Surrogate-model predictions

Q: What does an ML model of an optimally tuned hybrid with spin-orbit coupling give for beta-tin(II) tetraborate?
A: The predicted band gap is 5.7 eV.

Q: What does ML-HSE06 give for V₄Ti₂O₉ [C2/c]?
A: The predicted band gap is 1.1 eV.

Q: What does ML-HSE06 give for N23H16 [P-1]?
A: The predicted band gap is 3.4 eV.

Q: What does ML-HSE06 give for InCu₃Cs₂Sb₄ [Ibam]?
A: The predicted band gap is 0.0 eV.

Q: What does ML-HSE06 give for C10H22N4O2 [P21/c]?
A: The predicted band gap is 5.8 eV.

Q: What does ML-HSE06 give for Sr29MoO32 [Cmmm]?
A: The predicted band gap is 3.6 eV.

Q: What does ML-HSE06 give for Mg3CdPb2 [P-4m2]?
A: The predicted band gap is 0.0 eV.

Q: What does ML-HSE06 give for MoNi₂ScO₆ [C2/c]?
A: The predicted band gap is 1.7 eV.

Q: What does ML-HSE06 give for HfNa₂AsP [P3m1]?
A: The predicted band gap is 0.3 eV.

Task: estimate the ML-GW (G0W0@r²SCAN) result for Ba2Si5N8 [Pmn21].
Answer: predicted band gap 4.8 eV

Q: What does ML-HSE06 give for TiZr₇Pb₈O₂₄ [Pm3̄m]?
A: The predicted band gap is 3.5 eV.

Q: What does ML-HSE06 give for RhYSrO₄ [Pnma]?
A: The predicted band gap is 3.0 eV.

Task: estimate the ML-HSE06 result for AlLaSi [I4₁md].
Answer: predicted band gap 0.0 eV

Q: What does ML-HSE06 give for Na2Mg2LiH8 [Pbam]?
A: The predicted band gap is 1.4 eV.

Task: estimate the ML-HSE06 result for Al₄In₂Ni₃P₁₂Pb₃ [I4̄].
Answer: predicted band gap 0.2 eV

Q: What does ML-HSE06 give for AgLuS₂ [R3̄m]?
A: The predicted band gap is 3.0 eV.

Q: What does ML-HSE06 give for AmRb₃Sb₂O₆ [P3̄m1]?
A: The predicted band gap is 2.6 eV.

Task: estimate the ML-HSE06 result for Ni2Sb3Te [Pm].
Answer: predicted band gap 0.0 eV

Task: estimate the ML-HSEsol result for BeSb₂Se [R3m].
Answer: predicted band gap 0.3 eV

Task: estimate the ML-HSE06 result for CdMgCa₂As₂Cl₂ [R3m].
Answer: predicted band gap 2.1 eV

Task: estimate the ML-GW (G0W0@r²SCAN) result for PdTi7Ir16O48 [P2].
Answer: predicted band gap 0.5 eV

Task: estimate the ML-GW (G0W0@HSE06) result for MgCs₂SiSe₂S₂ [C2].
Answer: predicted band gap 5.2 eV

Q: What does ML-HSE06 give for NiSiN₂ [P4̄m2]?
A: The predicted band gap is 1.5 eV.

Q: What does ML-HSE06 give for K₂Se₂O₇ [C2/c]?
A: The predicted band gap is 5.4 eV.